crystal & space group & theory & ε(0) \\
\hline
AgInSeS & Cc & ML-r²SCAN and r²SCAN+rVV10 & 10.4 \\
namansilite (NaMnSi$_2$O$_6$) & - & ML-r²SCAN+U and HSE06 & 7.6 \\
orthorhombic Sr$_2$ZrMn$_2$SnO$_8$ & Pnma & ML-r²SCAN+U and HSE06 & 19.5 \\
BaZn3Sn4O12 & Im-3 & ML-r2SCAN meta-GGA & 17.5 \\
tetragonal ScAlV$_4$Fe$_2$O$_{16}$ & I$\bar{4}$2d & ML-r²SCAN+U and HSE06 & 16.8 \\
Ba2CuGe2O7 & P-421m & ML-r²SCAN+U, with HSE06's ε∞ & 9.8 \\
tetragonal In$_2$GaSb$_3$ & I$\bar{4}$m2 & ML-r²SCAN and r²SCAN+rVV10 & 17.6 \\
C18H20O4 & P-1 & ML-r2SCAN meta-GGA & 3.84 \\
orthorhombic CrNi$_3$B$_7$F$_{30}$ & Cmc2$_1$ & ML-r²SCAN+U and HSE06 & 3.86 \\
monoclinic CsCoC$_4$O$_4$ & Cm & ML-r2SCAN meta-GGA & 4.77 \\
monoclinic H$_3$PbC$_7$NO$_4$ & Pc & ML-r²SCAN and r²SCAN+rVV10 & 8.5 \\
trigonal InAlTeO$_6$ & P$\bar{3}$1c & ML-r2SCAN meta-GGA & 10.4 \\
monoclinic strontium diselenite (SrSe$_2$O$_5$) & P2$_1$/c & ML-r2SCAN meta-GGA & 8.4 \\
orthorhombic AsPO$_5$ & P2$_1$2$_1$2$_1$ & ML-HSE06 hybrid DFT & 7.5 \\
NiCN2 & P63/mmc & ML-r²SCAN and HSE06 & 10.1 \\
ScRhO3 & Pnma & ML-r2SCAN meta-GGA & 21.8 \\